NiAg2SbRh2 in Cmmm | ML-r²SCAN | ω_p,max 4.2 eV
CeCu5Sn in Pnma | ML-r²SCAN | ω_p,max 2.4 eV